Machine-learning estimates, not calculations

When antifluorite Rh2P(100) deposited on trigonal La2O2S(01-11) is calculated with ML-estimated r2SCAN+rVV10 (remark: this method failed a lab check: work of separation), the work per unit area to separate the interface into two free surfaces is 1.79 J/m².
When cubic LaPb3(100) deposited on cubic TiW(100) [bcc (100)] is calculated with ML-estimated r2SCAN+rVV10, the work per unit area to separate the interface into two free surfaces is 2.4 J/m².
When β-Co(110) deposited on orthorhombic CaSO4(001) is calculated with ML-estimated r2SCAN+rVV10 (remark: this method failed a lab check: work of separation), the work per unit area to separate the interface into two free surfaces is 0.58 J/m².
We ran ML-estimated r2SCAN+rVV10 on P6/mmm NbB2(10-11) on F-43m BN(111)A (remark: this method failed a lab check: work of separation) and found that its work per unit area to separate the interface into two free surfaces is 2.63 J/m².
We ran ML-estimated r2SCAN+rVV10 on rhombohedral Ni3Se2(10-11) deposited on TaN(10-11) [P-6m2] and found that its work per unit area to separate the interface into two free surfaces is 3.01 J/m².
When A15 W(100) deposited on tetragonal TaMoN(001) is calculated with ML-estimated r2SCAN+rVV10, the work per unit area to separate the interface into two free surfaces is 3.17 J/m².
When P21/m MoTe2(001) on I4/mmm Pt2Si(101) is calculated with ML-estimated r2SCAN+rVV10, the work per unit area to separate the interface into two free surfaces is 0.92 J/m².
We ran ML-estimated r2SCAN+rVV10 on cubic ZrC(100) deposited on cubic Si(100) (remark: this method failed a lab check: work of separation) and found that its work per unit area to separate the interface into two free surfaces is 2.18 J/m².
We ran ML-estimated r2SCAN+rVV10 on cubic ZrC(100) deposited on tetragonal TiAl3(001) and found that its work per unit area to separate the interface into two free surfaces is 2.61 J/m².
We ran ML-estimated r2SCAN+rVV10 on hexagonal TaB2(10-11) deposited on CrB-type NiB(110) and found that its work per unit area to separate the interface into two free surfaces is 3.15 J/m².
We ran ML-estimated r2SCAN+rVV10 on P42/mnm RuO2(100) on I-42m Cu2CdSnTe4(001) (remark: this method failed a lab check: work of separation) and found that its work per unit area to separate the interface into two free surfaces is 0.57 J/m².
We ran ML-estimated r2SCAN+rVV10 on a film of Li(110) on Y2SiO5(−111) (remark: this method failed a lab check: a work of adhesion's change between two substrates) and found that its reversible work per unit area to separate the interface into two free surfaces is 1.22 J/m².
When Fe2P-type Pd2Si(0001) deposited on tetragonal NbP(001) is calculated with ML-estimated r2SCAN+rVV10, the work per unit area to separate the interface into two free surfaces is 3.91 J/m².
When hexagonal Zr5Si3(10-10) deposited on tetragonal AlInP2(100) [zincblende (110)] is calculated with ML-estimated r2SCAN+rVV10 (remark: this method failed a lab check: work of separation), the work per unit area to separate the interface into two free surfaces is 2.57 J/m².
We ran ML-estimated r2SCAN+rVV10 on tetragonal Zr5Te4(100) deposited on monoclinic Ga2Se3(010) (remark: this method failed a lab check: work of separation) and found that its work per unit area to separate the interface into two free surfaces is 1.14 J/m².
We ran ML-estimated r2SCAN+rVV10 on a film of CoAl(110) on Ta2O5(110) (remark: this method failed a lab check: a work of adhesion's change between two substrates) and found that its reversible work per unit area to separate the interface into two free surfaces is 1.34 J/m².
We ran ML-estimated r2SCAN+rVV10 on a film of Rh(001) on ε-TaN-structured TaN(11−20) (remark: this method has passed no lab check, and failed one on pairs that react) and found that its reversible work per unit area to separate the interface into two free surfaces is 3.13 J/m².
When C11b TaNi2(001) deposited on rhombohedral Ti5Al2C3(0001) is calculated with ML-estimated r2SCAN+rVV10, the work per unit area to separate the interface into two free surfaces is 4.83 J/m².
We ran ML-estimated r2SCAN+rVV10 on cubic AuZn(110) deposited on hexagonal LiPd(10-11) and found that its work per unit area to separate the interface into two free surfaces is 2.34 J/m².
We ran ML-estimated r2SCAN+rVV10 on Fm-3m Pd(111) on I41/amd SrCu2O2(100) (remark: this method failed a lab check: work of separation) and found that its work per unit area to separate the interface into two free surfaces is 1.76 J/m².
We ran ML-estimated r2SCAN+rVV10 on P63/mmc Ru(10-10) on Pm-3m YbIn(110) and found that its work per unit area to separate the interface into two free surfaces is 3.43 J/m².
When P-3m1 CaI2(0001) on R-3m SnSb2Te4(0001) is calculated with ML-estimated r2SCAN+rVV10, the work per unit area to separate the interface into two free surfaces is 0.21 J/m².
When bct In(001) deposited on hexagonal LaGa2(10-12) is calculated with ML-estimated r2SCAN+rVV10, the work per unit area to separate the interface into two free surfaces is 1.82 J/m².
We ran ML-estimated r2SCAN+rVV10 on a film of Nb(110) on Li-ended LiAlO2(101) (remark: this method failed a lab check: a work of adhesion's change between two substrates) and found that its reversible work per unit area to separate the interface into two free surfaces is 0.98 J/m².
When hexagonal Ta3AlC2(0001) deposited on rhombohedral KLaTe2(11-20) is calculated with ML-estimated r2SCAN+rVV10 (remark: this method failed a lab check: work of separation), the work per unit area to separate the interface into two free surfaces is 1.42 J/m².
When Cmcm NiB(010) on Cmme Pb2OClF(010) is calculated with ML-estimated r2SCAN+rVV10 (remark: this method failed a lab check: work of separation), the work per unit area to separate the interface into two free surfaces is 0.41 J/m².
We ran ML-estimated r2SCAN+rVV10 on hexagonal VP(10-10) deposited on tetragonal K2UO4(001) (remark: this method failed a lab check: work of separation) and found that its work per unit area to separate the interface into two free surfaces is 0.32 J/m².
When trigonal CaI2(0001) deposited on wurtzite-stannite Cu2HgSiSe4(010) is calculated with ML-estimated r2SCAN+rVV10, the work per unit area to separate the interface into two free surfaces is 0.2 J/m².
We ran ML-estimated r2SCAN+rVV10 on hexagonal Hf3Al3C5(0001) deposited on hexagonal PbI2(0001) (remark: this method failed a lab check: work of separation) and found that its work per unit area to separate the interface into two free surfaces is 0.61 J/m².